Machine-learning estimates (not calculations):

TlBiS$_{2}$ (0001) [R$\bar{3}$m] grown on CdS (0001)A [P6$_{3}$mc] by ML-r2SCAN+rVV10 with HSE06 band edges → valence band offset ΔE$_{v}$ (positive if lower in CdS) 1.21 eV
YScO₃/AgTaO₃ heterojunction, pseudomorphic on BiAl₀.₂₅Sc₀.₇₅O₃(001) by an ML model of a dielectric-dependent hybrid + SOC (remark: this method failed a lab check) → conduction band offset ΔE$_{c}$ (positive if lower in YScO$_{3}$) -2.74 eV
CuLaZrSe2S [Cmcm] by ML-r2SCAN → m$_{h}$ 0.75 m_e
Co$_{2}$Ga [P6$_{3}$/mmc, No. 194] by ML-r2SCAN → compression modulus 167 GPa
O$_{3}$Sc$_{2}$ [Ia$\bar{3}$, No. 206], $\mathrm{Cl_{i}}$ by an ML model of the study of a defect (r2SCAN, against HSE06's band edges) (remark: further charges may be stable) → ΔE$_{f}$ of the defect at midgap under optimal growth conditions for its formation 4.30 eV
AlP [F-43m], Zn on Al's site by an ML model of the study of a defect (r2SCAN, against HSE06's band edges) (remark: further charges may be stable) → ΔE$_{f}$ of the defect at midgap under optimal growth conditions for its formation 0.46 eV
Hf4Pd2ZnGa [R-3m] by ML-r2SCAN → formation enthalpy -0.46 eV/atom
amorphous HfO$_{2}$–W$_{3}$Re interface by ML-r2SCAN (remark: a learned potential made the glass; this method failed a lab check) → effective work function 3.90 eV
amorphous SiO$_{2}$–IrW interface by ML-r2SCAN (remark: a learned potential made the glass; this method failed a lab check) → effective work function 4.45 eV
BeCs$_{2}$Te$_{2}$ [Ibam, No. 72] by ML-r2SCAN+rVV10 → conduction-band effective mass 0.71 m_e
CoP$_{4}$Se$_{5}$Y$_{10}$ (001) [I4/m, No. 87] by ML-r2SCAN → r2SCAN-calculated hydrogen adsorption energy ΔE_H -0.60 eV
MgRu$_{2}$Si [Fm$\bar{3}$m, No. 225] by ML-r2SCAN → ρ(300 K) 10.3 μΩ cm
TlPrS₂O₈ [P4/nnc], (103)-oriented surface, from the bulk band edges by ML-r2SCAN (remark: 4f levels left out) → valence band maximum below the vacuum level 7.53 eV
CuLaSb$_{2}$ [P4/nmm, No. 129] by ML-r2SCAN+rVV10 → predicted band gap 0.00 eV
In$_{3}$PSi$_{2}$Te$_{6}$Zn [C2/c, No. 15] by ML-r2SCAN+rVV10 → isotope-pure κ$_{ph}$ at room temperature, averaged over directions (BTE, r2SCAN) 1.21 W/(m·K)
MoS$_{2}$SeTe$_{7}$Zn$_{8}$ [Pc, No. 7], at 300 K by ML-r2SCAN+rVV10 → isotopically pure lattice thermal conductivity 5.5 W/(m·K)
SrO (100) [Fm$\bar{3}$m]/K$_{2}$Te (110) [Fm$\bar{3}$m] interface by ML-r2SCAN+rVV10 (remark: this method failed a lab check) → ideal work of separation 0.34 J/m²
NdLuF6 [P321], (0001) surface, from the bulk band edges by ML-r2SCAN (remark: 4f levels left out) → valence band maximum below the vacuum level 9.73 eV
Ni3B on ZnS(001) by ML-r2SCAN with HSE06 band edges (remark: this method failed a lab check) → n-type SBH 1.32 eV
Ge channel with an amorphous Hf$_{0.8}$B$_{0.2}$O$_{1.9}$ dielectric by ML-r2SCAN with hybrid band edges (remark: a learned potential made the glass; this method failed a lab check) → conduction band discontinuity (Hf$_{0.8}$B$_{0.2}$O$_{1.9}$ minus Ge) 2.89 eV
Mg2NiZn2 [C2/c], neutral Zn vacancy, Zn-rich by ML-r2SCAN → formation energy 0.93 eV
MgNa$_{2}$S$_{4}$Zr [I$\bar{4}$, No. 82], $\mathrm{Va_{S}}$ by ML-DD-RSH-CAM (remark: further charges may be stable) → (+1/0) CTL above the VBM 3.12 eV
Ag$_{2}$AlInO$_{4}$ [C2/m, No. 12] by ML-r2SCAN → ion-clamped dielectric constant (r²SCAN) 5.16
Cr$_{4}$F$_{23}$Na$_{4}$ (12$\bar{1}$) [C2, No. 5] by ML-r2SCAN+U → valence band maximum below the vacuum level 8.45 eV
O$_{8}$Sr$_{2}$Zr$_{3}$ [C2/m, No. 12], $\mathrm{Eu_{Sr}}$ by ML-r2SCAN with HSE06 band edges (remark: further charges may be stable) → (+1/0) CTL above the VBM 3.22 eV
R-3 La4Ti3O12(10-14) on P42/nmc HfO2(001) by ML-r2SCAN+rVV10 with HSE06 band edges → valence band offset ΔE$_{v}$ (positive if lower in HfO$_{2}$) 0.68 eV
TaB$_{2}$ deposited on ZnO (10$\bar{1}$0) by ML-r2SCAN with HSE06 band edges (remark: this method failed a lab check) → n-type SBH -0.16 eV
Ir(111) on SnO(001) (litharge structure) by ML-r2SCAN+rVV10 with HSE06 band edges → n-type SBH -0.08 eV
AgCdScSe$_{3}$ [Cm, No. 8], $\mathrm{Cd_{Ag}}$ by ML-HSE06 (remark: further charges may be stable) → (+1/0) CTL above the VBM 1.58 eV
AcTaO4 [C2/c] by ML-r2SCANh (remark: without LO-TO splitting) → highest phonon wavenumber at q = 0 (without LO–TO splitting) 822 cm^-1
LaScO$_{3}$/SrSn$_{0.5}$Ti$_{0.5}$O$_{3}$, coherently strained to (001)-oriented La$_{0.5}$Y$_{0.5}$Al$_{0.25}$Sc$_{0.75}$O$_{3}$ by an ML model of a dielectric-dependent hybrid + SOC (remark: this method failed a lab check) → conduction band offset ΔE$_{c}$ (positive if lower in LaScO$_{3}$) -1.27 eV
amorphous La90Zr5Y5 oxide by ML-r2SCAN (remark: a learned potential made the glass) → ε$_{s}$ 26.3